Estimates for ideal, clean interfaces

Calculations on P-6m2 TaN(10-10) on Pm-3m KZnF3(100) with ML-r2SCAN+rVV10 (remark: this method failed a lab check: work of separation) yield a work per unit area to separate the interface into two free surfaces of 1.32 J/m².